triclinic AlCd2ICl5 in P-1, triclinic; ML-r2SCAN+rVV10; hole effective mass: 3.9 m_0
cubic sodium hexafluorophosphate in Fm-3m, cubic; ML-r2SCAN; hole effective mass: 11.0 m_0
monoclinic MgInTiCl6 in Cc, monoclinic; ML-r2SCAN+U+rVV10; hole effective mass: 5.8 m_0
orthorhombic K2TiTeSe2 in Cmcm, orthorhombic; ML-HSE06 with spin-orbit coupling where it matters, averaged at 300 K, over all directions; direction-averaged hole mass from HSE06: 0.50 m_0
monoclinic FePdBr6 in C2/c, monoclinic; ML-r2SCAN+U+rVV10; hole effective mass: 4.5 m_0
monoclinic ordered ZnGeAs0.5P1.5 in C2, monoclinic; ML-r2SCAN+rVV10; hole effective mass: 0.36 m_0
monoclinic KNa2PO2S2 in C2, monoclinic; ML-r2SCAN; hole effective mass: 3.4 m_0
triclinic C12H26Br2Os2O2 in P-1, triclinic; ML-r2SCAN+rVV10; hole effective mass: 19.9 m_0
monoclinic Tl2Sr3Cl8 in C2/m, monoclinic; ML-r2SCAN+rVV10; hole effective mass: 3.6 m_0
hexagonal KGd2Ag3Te5 in P-6, hexagonal; ML-r2SCAN+rVV10; hole effective mass: 0.48 m_0
tetragonal Ag16CdBe7Ge8S32 in I-4, tetragonal; ML-r2SCAN+rVV10; hole effective mass: 1.91 m_0
monoclinic CaLaH12C16O10 in P2_1/c, monoclinic; ML-r2SCAN; hole effective mass: 12.2 m_0